Estimates, from a fitted model

# ML-estimated melting temperature [K]; ML-estimated thermal conductivity λ [W/m·K]; ML-estimated hardness [GPa]; ML-estimated average atomic volume [Å³]; ML-estimated bulk modulus [gigapascals]
CsSeC<sub>0.95</sub>O<sub>0.05</sub>N: 499 0.86 0.96 28.2 12
Si<sub>0.138</sub>Hf<sub>0.782</sub>Se: 2025 3.41 5.2 20.6 100
BaSn6: 757 7.0 0.89 29.6 39
K2PdI6 (potassium palladium iodide): 625 0.69 0.60 38.0 14
CoIr<sub>2</sub>Pd<sub>3.7</sub>S<sub>0.3</sub>: 1498 24.2 2.87 14.15 230
Fe<sub>3</sub>B<sub>4</sub> (P4<sub>2</sub>/mnm): 1827 25.5 16.1 7.91 240
LiZnI3: 619 0.68 0.82 34.0 15
LaCd<sub>2</sub>AsO<sub>6</sub>: 1638 2.35 4.78 14.05 110
Er<sub>3</sub>Nb<sub>2</sub>Br<sub>19</sub>: 688 0.64 0.98 32.3 12
Yb<sub>26</sub>Pt<sub>8</sub>In<sub>9</sub>: 1247 10.9 2.41 26.9 54
potassium metagermanate: 1267 2.52 2.58 17.18 47
KAlSe<sub>2</sub>: 1118 1.59 1.02 28.3 22
TiRuGe: 1828 5.1 8.4 14.87 190
CeIr<sub>0.195</sub>Sb<sub>1.755</sub>: 1655 1.12 3.25 28.0 70
CdLi<sub>2</sub>: 616 56 0.63 18.93 27
CeSb<sub>3</sub>: 1489 9.6 1.91 28.0 59